compound	space group	system	method	result
Si2S3	P6122, No. 178	-	ML-r2SCAN+rVV10	lattice contribution to the thermal conductivity at 300 K (directional average, single isotope per element, r2SCAN + BTE) 4.6 W/m-K
Ca3Ga2Te3S3	P63/mmc	at 300 K	ML-r2SCAN+rVV10	isotopically pure lattice thermal conductivity 3.5 W/m-K
Sr2SiTe2P4	P21	at 300 K	ML-r2SCAN+rVV10	isotopically pure lattice thermal conductivity 0.75 W/m-K
PdGeTeO6	P-31c, No. 163	at T = 300 K	ML-DFT-r2SCAN	isotopically pure lattice thermal conductivity 15.9 W/m-K
LaCu3S3	P-31m, No. 162	at T = 300 K	ML-r2SCAN+rVV10	isotopically pure lattice thermal conductivity 1.51 W/m-K
CuInSnSe4	P4332, No. 212	-	ML-r2SCAN+rVV10	lattice contribution to the thermal conductivity at 300 K (directional average, single isotope per element, r2SCAN + BTE) 3.19 W/m-K
barium phosphide	I-42d, No. 122	-	ML-DFT-r2SCAN	lattice contribution to the thermal conductivity at 300 K (directional average, single isotope per element, r2SCAN + BTE) 0.96 W/m-K
LaGa3O6	P-1, No. 2	temperature: 300	ML-DFT-r2SCAN	lattice contribution to the thermal conductivity at 300 K (directional average, single isotope per element, r2SCAN + BTE) 5.0 W/m-K
Ba2LuO5	P1, No. 1	at T = 300 K	ML-DFT-r2SCAN	isotopically pure lattice thermal conductivity 1.77 W/m-K
Ac2AlTe3S	P2, No. 3	at T = 300 K	ML-r2SCAN+rVV10	isotopically pure lattice thermal conductivity 1.03 W/m-K
Zn2GeP2Se	I-4m2, No. 119	temperature: 300	ML-r2SCAN+rVV10	lattice contribution to the thermal conductivity at 300 K (directional average, single isotope per element, r2SCAN + BTE) 26.3 W/m-K
LiSnAlF6	P21	at 300 K	ML-DFT-r2SCAN	isotopically pure lattice thermal conductivity 1.36 W/m-K
Zr2Se5S	Pm, No. 6	at T = 300 K	ML-r2SCAN+rVV10	isotopically pure lattice thermal conductivity 5.4 W/m-K
Na3VTe3S	R3m, No. 160	at T = 300 K	ML-DFT-r2SCAN	isotopically pure lattice thermal conductivity 0.43 W/m-K
Er2Be2SiO7	P1, No. 1	at T = 300 K	ML-DFT-r2SCAN	isotopically pure lattice thermal conductivity 4.9 W/m-K
RbCu(SO4)2	P-1, No. 2	at T = 300 K	ML-DFT-r2SCAN	isotopically pure lattice thermal conductivity 1.55 W/m-K